## melt-quenched amorphous Y–B–O–N (33.6 at.% Y, 11.8 at.% B, 27.3 at.% O and 27.3 at.% N)
ML-r²SCAN+rVV10 results
remark: a learned potential made the glass
elastic modulus: 103 GPa

## Al<sub>4</sub>Cu<sub>2</sub>Pd (#139), (001)-oriented surface
ML-DFT (r2SCAN) results
surface energy γ: 1.44 J m⁻²